Calculated results with some random noise added

monoclinic hafnium(IV) oxide, N(O)–In(Hf) complex | approximate HSE06 | binding energy (positive if they attract) (In_Hf(-1) + N_O(-1) → In_Hf–N_O(-2)) -0.09 eV